Rough figures, taken from calculations and perturbed at random

Q: What does approximate HSE06 give for a pair made of an Y-for-Hf substitution and a Zr-for-Hf substitution (YHf–ZrHf) in HfO2 [No. 29] (remark: the host may rearrange around Y_Hf(+1))?
A: The E_bind for (Y_Hf-Zr_Hf)^+ formed from Y_Hf^+ + Zr_Hf^0 (isolated defects minus complex) is -0.3 eV.

Q: What does approximate HSE06 give for a pair made of a substitutional Zn atom and H in an interstitial position (Zn_Si–H_i) in diamond cubic Si?
A: The E_bind for Fermi level at the valence band maximum (isolated defects minus complex) is 1.33 eV.